Task: estimate the ML-r²SCAN+U result for SrBi2F8 (C2/m).
Answer: hole density-of-states effective mass 3.52 m_0

Q: What does ML-r²SCAN+rVV10 give for S18H14Re4I2Ba4 (C2/m)?
A: The hole density-of-states effective mass is 6.2 m_0.

Q: What does ML-r²SCAN+U give for RaMnOsO6 (C2)?
A: The hole density-of-states effective mass is 8.0 m_0.

Task: estimate the ML-r²SCAN result for SrCuZn(AsO4)2 (P-1).
Answer: hole density-of-states effective mass 10.9 m_0

Task: estimate the ML-r²SCAN+U result for Gd2AlVO6 (I-4).
Answer: hole density-of-states effective mass 9.6 m_0

Q: What does ML-r²SCAN give for ordered Ba0.6Ca0.4O (C2/m)?
A: The hole density-of-states effective mass is 3.36 m_0.

Q: What does ML-r²SCAN+rVV10 give for C4H2Tl2O4 (P2_1/c)?
A: The hole density-of-states effective mass is 5.2 m_0.

Task: estimate the ML-r²SCAN+rVV10 result for CsCa2Br5 (Cmcm).
Answer: hole density-of-states effective mass 5.1 m_0